These calculated values have been blurred a little, so none is exact.

In the approximate HSE06 description of the point defect C_Si in beta-silicon nitride, the charge-state transition level (0/−2) under the CBM is 1.98 eV.
Q: What is the approximate r2SCAN+rVV10 with HSE06 band edges conduction-band offset (top layer minus the bottom layer) for a vertical ZrNCl/SbI3 heterostructure of monolayers? A: about -0.40 eV.
For F_O-Y_Zr in zirconium silicate (ZrSiO4) (I41/amd), the Eb (neutral pair from neutral constituents, positive = bound) at the approximate HSE06 level of theory is about 6.03 eV.
The short answer is that the approximate r²SCAN upper limit on E_mig for 3D diffusion for interstitial N (N_i) diffusion in bulk 2H-tungsten diselenide (singly negative) is 4.36 eV.
When diffusion of Se-site N via Se vacancies in bulk 2H-tungsten diselenide (singly negative) is treated with approximate HSE06, the migration energy for two-dimensional diffusion in the (0 0 1) plane is about 2.6 eV.
We report the approximate HSE06 Eb (S_Si^{+1} + Te_Si^{+1} → (S_Si–Te_Si)^{+2}, positive = bound) for S_Si-Te_Si in c-silicon as about 2.1 eV.
